Estimates for ideal, clean interfaces

ML-predicted r2SCAN+rVV10 predicts that an YSi2(10-10) [P6/mmm]/Ir2P(100) [Fm-3m] stack has an interface separation energy of 6.73 J/m2.
ML-predicted r2SCAN+rVV10 gives Fd-3m ZrMo2(111) on C2/m Nb2Se(100) an interface separation energy of 3.13 J/m2.
ML-predicted r2SCAN+rVV10 gives I4/mmm Pt2Si(101) on R3c Ag3AsSe3(11-20) (remark: this method failed a lab check: work of separation) an interface separation energy of 1.35 J/m2.
ML-predicted r2SCAN+rVV10 gives a Co2FeGa(100) [Fm-3m]/CdF2(110) [Fm-3m] stack (remark: this method failed a lab check: work of separation) an interface separation energy of 1.84 J/m2.
ML-predicted r2SCAN+rVV10 predicts that an InPO4(011) [Cmcm]/ZrO2(100) [Pca21] stack has an interface separation energy of 1.64 J/m2.
ML-predicted r2SCAN+rVV10 gives I4/mmm WSi2(101) on I4/mmm Ba2ZrO4(001) (remark: this method failed a lab check: work of separation) an interface separation energy of 1.38 J/m2.
ML-predicted r2SCAN+rVV10 gives a TiSi2(001) [Fddd]/B13C2(0001) [R-3m] stack an interface separation energy of 3.5 J/m2.
ML-predicted r2SCAN+rVV10 gives a LaNi2(111) [Fd-3m]/ZrSi(010) [Cmcm] stack an interface separation energy of 2.36 J/m2.
ML-predicted r2SCAN+rVV10 predicts that Cmcm Y3Ge4(001) on P-6m2 WN(10-10) has an interface separation energy of 1.84 J/m2.
ML-predicted r2SCAN+rVV10 predicts that an YNbO4(010) [C2/c]/BeSe(100) [F-43m] stack has an interface separation energy of 1.77 J/m2.
ML-predicted r2SCAN+rVV10 gives an Y6WO12(01-12) [R-3]/YVO4(110) [I41/amd] stack an interface separation energy of 1.68 J/m2.
ML-predicted r2SCAN+rVV10 predicts that Fm-3m ScSe(100) on R-3m HgIn(01-12) has an interface separation energy of 0.98 J/m2.
ML-predicted r2SCAN+rVV10 predicts that P6/mmm NbB2(0001) on Fd-3m LaRh2(111) has an interface separation energy of 4.16 J/m2.
ML-predicted r2SCAN+rVV10 predicts that a MoP(10-11) [P-6m2]/Li(111) [Im-3m] stack has an interface separation energy of 2.55 J/m2.
ML-predicted r2SCAN+rVV10 gives a ZrRu(111) [Pm-3m]/C(111) [Fd-3m] stack (remark: this method failed a lab check: work of separation) an interface separation energy of 5.49 J/m2.
ML-predicted r2SCAN+rVV10 predicts that a TiW(100) [Fd-3m] [bcc (100)]/Ti3AlC(110) [Pm-3m] stack has an interface separation energy of 4.17 J/m2.
ML-predicted r2SCAN+rVV10 gives an Ag5SbS4(010) [Cmc21]/Ba2Bi2O5(10-1) [P21/c] stack an interface separation energy of 0.43 J/m2.
ML-predicted r2SCAN+rVV10 predicts that a W2C(010) [Pbcn]/Ti3AlC(110) [Pm-3m] stack has an interface separation energy of 5.12 J/m2.
ML-predicted r2SCAN+rVV10 gives Cmcm YSi(010) on P-3m1 La2O3(01-11) (remark: this method failed a lab check: work of separation) an interface separation energy of 1.31 J/m2.
ML-predicted r2SCAN+rVV10 gives Fm-3m ErSb(100) on R-3m Bi2GeTe4(0001) (remark: this method failed a lab check: work of separation) an interface separation energy of 0.43 J/m2.
ML-predicted r2SCAN+rVV10 predicts that Pm-3m FeNi3(111) on P63/mmc MoSe2(0001) (remark: this method failed a lab check: work of separation) has an interface separation energy of 1.3 J/m2.
ML-predicted r2SCAN+rVV10 gives a Zr3GeO8(001) [I-42m]/CaO(100) [Fm-3m] stack an interface separation energy of 1.09 J/m2.
ML-predicted r2SCAN+rVV10 gives an YB4(110) [P4/mbm]/Co2MnSi(111) [Fm-3m] stack an interface separation energy of 4.14 J/m2.
ML-predicted r2SCAN+rVV10 gives R-3m Bi2Te3(0001) on P-3m1 BaMg2P2(0001) an interface separation energy of 0.54 J/m2.